According to ML-r2SCAN, NaLiCdH6 [F-43m] has a hole mass of 0.75 m_e.

At the ML-r2SCAN level, the neutral point defect V_Nb in Ag3Nb4S8 [Cm, no. 8] (Nb-rich growth conditions) shows a defect formation energy of 4.06 eV.

At the ML-HSE06 + spin-orbit coupling level, the AlAs–In0.125Al0.875As0.125P0.875 heterointerface, pseudomorphic on Al0.875Ga0.125As(001) (remark: this method failed a lab check) shows an electron barrier from the first layer into the second of -0.29 eV.

At the ML-r2SCAN level, CaMgPd [P-62m, no. 189] shows an estimated band gap of 0.00 eV.